Estimates only: a machine-learned model predicted what each named method would give, and no value below is a calculation or measurement. Some random noise has been added.

If surrogate HSE06 is used for the complex formed by hafnium replacing germanium and oxygen in an interstitial position in zinc-blende Si0.5Ge0.5 (chemically ordered alloy), the resulting binding energy (positive if they attract) (between neutral defects) is 2.3 eV.
Using surrogate HSE06, we find that the E_bind (positive if bound) for neutral pair from neutral constituents for Re on Si's site next to interstitial Na in diamond cubic Si (Fd-3m) is about 1.5 eV.
For a Ba–B defect pair (Ba_Ge–B_Ge) in germanium (Ge), we find the surrogate HSE06 binding energy of the complex (neutral pair from neutral constituents, energy released on pairing) to be 0.6 eV.
With exchange and correlation described by surrogate HSE06, the E$_{bind}$ for neutral pair from neutral constituents (isolated defects minus complex) for the Si-As pair (Si$_{\mathrm{Ge}}$–As$_{\mathrm{Ge}}$) in germanium is 0.07 eV.
Surrogate HSE06 binding energy for neutral pair from neutral constituents (positive = bound) for a N-for-Si substitution neighboring a Sn-for-Ge substitution (N_{Si}–Sn_{Ge}) in zinc-blende Si0.5Ge0.5 (F-43m, No. 216, long-range-ordered alloy): 0.7 eV.
